Estimates, from a fitted model

# ML-estimated band gap [eV]; ML-estimated indentation hardness [GPa]; ML-estimated thermal conductivity λ [W/(m K)]; ML-estimated incompressibility [GPa]; ML-estimated enthalpy of formation [eV/atom]
AgIn₄Tl₃S₈ = 2.0 0.99 0.57 35.5 -0.60
YCa₂SbO₆ = 4.2 7.9 3.43 148 -3.04
MoNCl = 1.8 6.8 25.8 57 -0.80
CaCs₂Ge₃Se₈ = 2.2 1.74 0.53 17.5 -0.92
Bi₁.₉₆B₀.₀₄S₂O = 1.0 1.41 1.14 60 -0.71
Ag₂Ba₃Ge₅S₁₄ = 2.9 2.62 0.68 34.8 -1.00
La2SeI2O11 = 4.4 3.14 1.26 60 -1.76
InAs₀.₁₆P₀.₈₄ = 1.2 4.61 16.2 66 -0.35
K₂Cd₀.₃Zn₀.₇Sn₂Se₆ = 2.0 1.37 0.68 18.9 -0.81
BePAg = 1.0 4.01 4.10 95 -0.21
Ga₂Na₂SeS₃ = 3.2 1.77 1.91 35.5 -1.14
F₂ [P6₃/mmc, No. 194] = 6.3 0.53 2.47 3.87 -0.22
Ho₂Se₀.₁O₂.₉ = 4.9 8.0 5.5 149 -3.90
Y₁.₂₅In₀.₇₅O₃ = 4.1 8.8 7.7 155 -3.18
PdMn₂Cs₂Se₆ = 1.0 1.45 0.85 19.3 -0.81
Gd₀.₀₂Er₀.₉₈VO₄ = 3.8 6.9 7.3 138 -3.20
Rb₁.₅₄Cd₂.₃₉Ru₅.₆₁O₁₆ [I4/m, No. 87] = 0.11 8.1 2.86 137 -1.25
Al₁.₈Ni₀.₂O₃ = 5.4 17.7 10.7 239 -3.28
ZnSiAsP = 1.9 10.3 11.7 86 -0.34
LiAg₃Ti₀.₉₆Ge₀.₀₄Se₄ = 1.7 1.69 0.59 35.9 -0.68
Cs4HgSe3.96Mo0.04HO0.5 = 1.7 0.83 0.345 14.6 -0.98
TaCu₃Se₂I₂ = 2.2 2.23 1.58 29.1 -0.48
CdYRbTe₃ = 1.8 1.24 0.81 21.1 -1.21
Tl₅Mn₃KO₆ = 1.7 2.07 1.45 34.7 -1.26